Surrogate-model predictions

Q: What does estimated HSE06 give for the nearest-neighbour pair of F substituting for O and a single Be interstitial in α-quartz SiO2?
A: The binding energy when E_F lies at the valence band's top is -1.64 eV.

Q: What does ML-estimated HSE06 give for B on Si's site next to In on Si's site in β-Si3N4 (space group P63/m)?
A: The binding energy for B_Si(0) + In_Si(0) → B_Si–In_Si(0) is 0.9 eV.

Q: What does ML-estimated HSE06 give for the C_i-Mg_i pair in rock-salt MgO (remark: shallow levels aren't counted)?
A: The transition level above valence band (+2/+1) is 3.36 eV.

Task: estimate the estimated HSE06 result for Li at an In site paired with substitutional O on the P sublattice in zinc-blende InP.
Answer: binding energy when E_F lies at mid-gap 1.41 eV

Q: What does surrogate HSE06 give for an Ag_Si substitution next to a copper atom at an interstitial site in silicon?
A: The binding energy in the neutral charge state is 1.23 eV.

Q: What does estimated HSE06 give for phosphorus replacing a nitrogen atom beside bromine replacing a nitrogen atom in hexagonal GaN?
A: The stabilization energy of the pair in Br_N(+2) + P_N(0) → Br_N–P_N(+2) is 0.02 eV.

Q: What does ML-predicted HSE06 give for a complex of a F atom occupying an O site and substitutional Sr on the Ga sublattice in β-Ga2O3?
A: The binding energy, neutral complex from neutral partners is 4.24 eV.

Q: What does ML-estimated r2SCAN give for the Co_N-V_N pair in TiN (space group Fm-3m) (rock-salt)?
A: The diffusion barrier is 3.43 eV.

Task: estimate the ML-HSE06 result for P on Al's site next to a vacancy of Al in wurtzite AlN (space group P63mc).
Answer: neutral binding energy 6.17 eV

Task: estimate the ML-HSE06 result for a nearest-neighbor pair of P on the As site and Ga substituting for As in zinc-blende GaAs (space group F-43m) (remark: shallow levels aren't counted).
Answer: +1/0 thermodynamic level (from VBM) 0.14 eV

Q: What does ML-predicted HSE06 give for a K_i interstitial paired with an oxygen interstitial in α-Al2O3?
A: The charge-neutral pair binding energy is 4.43 eV.

Q: What does ML-r2SCAN give for diffusing C interstitials, q = 0 in HfO2 (space group P21/c) (monoclinic)?
A: The migration barrier is 2.28 eV.

Q: What does ML-HSE06 give for the Zn_Ga substitutional defect with Li on the Ga sublattice as its nearest neighbour in zinc-blende GaP (space group F-43m)?
A: The binding energy (positive if they attract) (Fermi level at the valence band's top) is 0.36 eV.

Q: What does surrogate HSE06 give for a complex of a single Fe interstitial and one H atom in an interstitial position at nearest-neighbour separation in SiGe, ordered as zinc blende (the real alloy is random)?
A: The fixed-charge binding energy (q = 0) is 0.95 eV.

Q: What does ML-estimated HSE06 give for a B atom occupying a C site paired with a Ni_i interstitial in 4H-SiC?
A: The binding energy (positive if they attract) (between neutral defects) is 1.75 eV.

Task: estimate the estimated HSE06 result for Be on Hf's site next to Cu on Zr's site in HfZrO4 (space group Pc) (an ordered alloy) (remark: shallow levels aren't counted).
Answer: E(+1/0) − E_VBM 0.72 eV

Task: estimate the ML-predicted HSE06 result for F on Te's site next to Nb on Cd's site in sphalerite-type CdTe (remark: shallow levels aren't counted).
Answer: transition level above valence band (+2/+1) 1.02 eV

Task: estimate the ML-r2SCAN result for N migration by the interstitial mechanism in SnO (space group P4/nmm) (tetragonal, charge -3).
Answer: migration enthalpy 1.19 eV

Q: What does ML-estimated HSE06 give for Ga on Zr's site next to Si on O's site in monoclinic ZrO2 (remark: shallow levels aren't counted)?
A: The ε(+5/+3) measured down from the conduction band edge is 3 eV.

Task: estimate the ML-predicted HSE06 result for S on O's site next to a vacancy of Ge in quartz-type GeO2 (remark: shallow levels aren't counted).
Answer: position of the 0/-2 level above the VBM 4.28 eV

Task: estimate the ML-estimated HSE06 result for interstitial fluorine beside nitrogen at a germanium site in germanium.
Answer: binding energy when E_F lies at the conduction band's bottom 0.31 eV

Task: estimate the ML-predicted HSE06 result for boron in place of one nitrogen atom paired with a fluorine interstitial in h-BN (space group P63/mmc) (remark: shallow levels aren't counted).
Answer: thermodynamic +2/+1 level above the valence band 0.17 eV

Q: What does ML-HSE06 give for the nearest-neighbour configuration of an extra Cu atom between lattice sites and substitutional Lu on the Ca site in CaF2 (space group Fm-3m) (remark: shallow levels aren't counted)?
A: The energy of the +3/+2 transition above the valence band top is 2.8 eV.

Task: estimate the surrogate HSE06 result for the first-neighbour pair formed by the Cr interstitial and one Si atom in place of a host Zn atom in crystalline InGaZnO4, with Ga and Zn ordered in rows.
Answer: complex binding energy with E_F at mid-gap -1.04 eV